Surrogate-model predictions

When cubic ZrIr₃(110) on columbite MgNb₂O₆(100) is calculated with ML-predicted r2SCAN+rVV10 (remark: this method failed a lab check: work of separation), the work of separation W_sep is 1.86 J/m².
When tetragonal CaHI(001) on chalcopyrite MgGeAs₂(100) is calculated with ML-predicted r2SCAN+rVV10, the work of separation W_sep is 0.17 J/m².
When wolframite InNbO₄(010) on monoclinic TaON(100) is calculated with ML-predicted r2SCAN+rVV10, the work of separation W_sep is 2.01 J/m².
We ran ML-predicted r2SCAN+rVV10 on cubic LuRh₂(110) on CsCl-type PrCd(110) and found that its work of separation W_sep is 3.41 J/m².
We ran ML-predicted r2SCAN+rVV10 on cubic SnTe(110) on tetragonal MgF₂(110) and found that its work of separation W_sep is 0.39 J/m².
When hexagonal Ta₂AlC(0001) on trigonal Co₂AlSi₂(112̄0) is calculated with ML-predicted r2SCAN+rVV10, the work of separation W_sep is 4.64 J/m².
When tetragonal Hf₂Si(001) on cubic MgAg(100) is calculated with ML-predicted r2SCAN+rVV10, the work of separation W_sep is 3.01 J/m².
When trigonal La₂O₂S(0001) on orthorhombic BaSiO₃(001) is calculated with ML-predicted r2SCAN+rVV10, the work of separation W_sep is 0.78 J/m².
We ran ML-predicted r2SCAN+rVV10 on bcc Ta(100) on hexagonal ZrB₂(112̄0) and found that its work of separation W_sep is 4.48 J/m².
When cubic CdTe(100) on cubic HfPdSn(110) is calculated with ML-predicted r2SCAN+rVV10, the work of separation W_sep is 1.62 J/m².
When hexagonal Be(0001) on orthorhombic Pd₃S(001) is calculated with ML-predicted r2SCAN+rVV10, the work of separation W_sep is 2.62 J/m².
When Pnnm PtGe2(010) on Fm-3m KF(100) is calculated with ML-predicted r2SCAN+rVV10 (remark: this method failed a lab check: work of separation), the work of separation W_sep is 0.29 J/m².
When orthorhombic Cu₃Sn(001) on tetragonal MoSi₂(101) is calculated with ML-predicted r2SCAN+rVV10, the work of separation W_sep is 2.59 J/m².
We ran ML-predicted r2SCAN+rVV10 on CsCl-type SmRh(111) on rhombohedral ZnTiO₃(0001) (remark: this method failed a lab check: work of separation) and found that its work of separation W_sep is 2.81 J/m².
When tetragonal Cr₅B₃(101) on cubic CuCl(110) is calculated with ML-predicted r2SCAN+rVV10 (remark: this method failed a lab check: work of separation), the work of separation W_sep is 2.14 J/m².
We ran ML-predicted r2SCAN+rVV10 on P6222 TaGe2(10-10) on P4/mmm FeNi(101) and found that its work of separation W_sep is 3.23 J/m².
When orthorhombic YGe₃(021) on cubic Ca(110) is calculated with ML-predicted r2SCAN+rVV10, the work of separation W_sep is 2.02 J/m².
We ran ML-predicted r2SCAN+rVV10 on trigonal HfTe₂(0001) on marcasite-type NiSb₂(010) and found that its work of separation W_sep is 0.35 J/m².
When L12 ScRh₃(110) on orthorhombic Rb₂PtS₂(013) is calculated with ML-predicted r2SCAN+rVV10 (remark: this method failed a lab check: work of separation), the work of separation W_sep is 1.76 J/m².
We ran ML-predicted r2SCAN+rVV10 on B20 PdGa(100) on orthorhombic GeAsSe(001) (remark: this method failed a lab check: work of separation) and found that its work of separation W_sep is 0.77 J/m².
We ran ML-predicted r2SCAN+rVV10 on tetragonal BaNb₄O₆(001) on cubic GaAs(110) (remark: this method failed a lab check: work of separation) and found that its work of separation W_sep is 0.67 J/m².
We ran ML-predicted r2SCAN+rVV10 on C49 ZrSi₂(001) on rhombohedral CaCN₂(011̄2) (remark: this method failed a lab check: work of separation) and found that its work of separation W_sep is 0.89 J/m².
We ran ML-predicted r2SCAN+rVV10 on SrSnO₃(001) covered by Ir(111) (remark: this method failed a lab check: a work of adhesion's change between two substrates) and found that its work of separation W_sep is 1.86 J/m².
When orthorhombic AuSn₄(010) on hexagonal La(0001) is calculated with ML-predicted r2SCAN+rVV10, the work of separation W_sep is 2.72 J/m².
We ran ML-predicted r2SCAN+rVV10 on orthorhombic Y₃Ge₅(011) on orthorhombic PtGe(011) and found that its work of separation W_sep is 1.79 J/m².
We ran ML-predicted r2SCAN+rVV10 on Fm-3m Al(100) on Pm-3m Fe4N(110) and found that its work of separation W_sep is 3.76 J/m².
When tetragonal Ca₄As₂O(001) on cubic OsSi(100) is calculated with ML-predicted r2SCAN+rVV10, the work of separation W_sep is 2.58 J/m².
When P63/mmc NbSe2(0001) on Pnnm FeAs2(001) is calculated with ML-predicted r2SCAN+rVV10 (remark: this method failed a lab check: work of separation), the work of separation W_sep is 1.24 J/m².
We ran ML-predicted r2SCAN+rVV10 on β-W(100) on tetragonal Cu₂CdSnS₄(001) (remark: this method failed a lab check: work of separation) and found that its work of separation W_sep is 2.88 J/m².
We ran ML-predicted r2SCAN+rVV10 on rhombohedral NiS(101̄1) on cubic PrN(100) (remark: this method failed a lab check: work of separation) and found that its work of separation W_sep is 1.31 J/m².
We ran ML-predicted r2SCAN+rVV10 on hexagonal MoC(101̄0) on cubic LiBr(100) (remark: this method failed a lab check: work of separation) and found that its work of separation W_sep is 0.33 J/m².
When tetragonal YB₄(001) on rhombohedral BaGeF₆(101̄0) is calculated with ML-predicted r2SCAN+rVV10 (remark: this method failed a lab check: work of separation), the work of separation W_sep is 1.86 J/m².